These calculated values have been blurred a little, so none is exact.

Using approximate HSE06, we find that the migration barrier within the (0 0 1) plane for vacancy-assisted diffusion of substitutional Se on Si sites in 4H-silicon carbide (P6_3mc, singly positive, unpaired electrons: 1) is about 6.2 eV.
Here the Ev(PtTeSe) - Ev(PtSSe) for a bilayer with PtSSe on top of PtTeSe (remark: this method failed a lab check: barrier for holes) is given by approximate r2SCAN+rVV10 with HSE06 band edges as 0.54 eV.
Entry for S migration by the interstitial mechanism in GaAs (F-43m, zinc-blende, charge 0): approximate r2SCAN migration barrier for 3D diffusion = about 0.74 eV.
Approximate r2SCAN puts the energy of segregation to the interface from within Al0.25Ga0.75As for Cl_i at the Al0.25Ga0.75As/GaAs(001) heterointerface (1.56 × 10¹⁴ atoms per square centimeter) at about -0.01 eV.
